Surrogate-model predictions

Task: estimate the ML-predicted HSE06 result for a single Zn atom replacing Si paired with the Sb_Si substitutional defect at nearest-neighbour distance in sinoite (Si2N2O) (remark: shallow levels aren't counted).
Answer: depth of the 0/-1 level below the CBM 5.13 eV